Estimates for ideal, clean interfaces

Q: What does ML-r²SCAN+rVV10 give for YPt2(110) with a Nb(110) overlayer?
A: The work of separation is 3.98 J/m².

Q: What does ML-r²SCAN+rVV10 give for Ti(10-10) with a W2C(101) overlayer?
A: The work of separation is 5.91 J/m².

Q: What does ML-r²SCAN+rVV10 give for Ag(110) with a FeNi3(110) overlayer?
A: The work of separation is 2.53 J/m².

Q: What does ML-r²SCAN+rVV10 give for Cu3NbS4(110) with a Sr2GeSe4(100) overlayer?
A: The work of separation is 0.77 J/m².

Q: What does ML-r²SCAN+rVV10 give for P63/mcm Y5Si3(10-10) on I4/mmm In(110)?
A: The work of separation is 2.13 J/m².

Task: estimate the ML-r²SCAN+rVV10 result for bcc W(110) with a ZrMo2(111) overlayer.
Answer: work of separation 6.02 J/m²

Task: estimate the ML-r²SCAN+rVV10 result for Fm-3m TiC(100) on Fm-3m HfO2(110) (remark: this method failed a lab check: work of separation).
Answer: work of separation 1.24 J/m²

Task: estimate the ML-r²SCAN+rVV10 result for YInO3(10-10) with a TaB2(10-12) overlayer (remark: this method failed a lab check: work of separation).
Answer: work of separation 2.58 J/m²

Task: estimate the ML-r²SCAN+rVV10 result for Cmcm ScSi(010) on P42/mnm RuO2(100).
Answer: work of separation 3.53 J/m²

Q: What does ML-r²SCAN+rVV10 give for Cmcm Y3Ge4(001) on I4/mmm TiGa3(112)?
A: The work of separation is 2.06 J/m².

Q: What does ML-r²SCAN+rVV10 give for NaRhO2(0001) with a ZrN(100) overlayer (remark: this method failed a lab check: work of separation)?
A: The work of separation is 0.52 J/m².

Task: estimate the ML-r²SCAN+rVV10 result for GaSb(111)A with a SrCl2(111) overlayer.
Answer: work of separation 0.23 J/m²

Task: estimate the ML-r²SCAN+rVV10 result for Ru(0001) on Ti-ended Ti2SnC(0001) (211 MAX structure) (remark: this method has passed no lab check, and failed one on pairs that react).
Answer: work of separation 5.59 J/m²

Task: estimate the ML-r²SCAN+rVV10 result for In4Te3(010) with a TaRu(110) overlayer (remark: this method failed a lab check: work of separation).
Answer: work of separation 1.94 J/m²

Q: What does ML-r²SCAN+rVV10 give for GaF3(10-14) with an In(001) overlayer (remark: this method failed a lab check: work of separation)?
A: The work of separation is 0.51 J/m².

Q: What does ML-r²SCAN+rVV10 give for TaN(10-11) (P-62m) with a LaRu2(100) overlayer?
A: The work of separation is 3.49 J/m².

Task: estimate the ML-r²SCAN+rVV10 result for AgInSe2(103) with a cubic GeTe(110) overlayer.
Answer: work of separation 0.48 J/m²

Q: What does ML-r²SCAN+rVV10 give for P63/mmc BaNiO3(11-20) on Fm-3m K2SnCl6(110)?
A: The work of separation is 0.72 J/m².

Task: estimate the ML-r²SCAN+rVV10 result for I4/mmm TaNi2(001) on P63/mcm Ti5Si3(0001).
Answer: work of separation 4.07 J/m²

Task: estimate the ML-r²SCAN+rVV10 result for cubic CdSe(100) with a MoN(10-10) overlayer (remark: this method failed a lab check: work of separation).
Answer: work of separation 1.25 J/m²

Task: estimate the ML-r²SCAN+rVV10 result for ScCl3(0001) with a TaB2(10-11) overlayer (remark: this method failed a lab check: work of separation).
Answer: work of separation 0.28 J/m²

Task: estimate the ML-r²SCAN+rVV10 result for Hf(0001)/BaWO4(101) (remark: this method failed a lab check: a work of adhesion's change between two substrates).
Answer: work of separation 0.89 J/m²

Task: estimate the ML-r²SCAN+rVV10 result for F-43m BN(110) on P63mc CdSe(11-20).
Answer: work of separation 0.3 J/m²

Q: What does ML-r²SCAN+rVV10 give for P63/mmc Ti2AlC(0001) on P63/mmc Ti2GaN(0001)?
A: The work of separation is 5 J/m².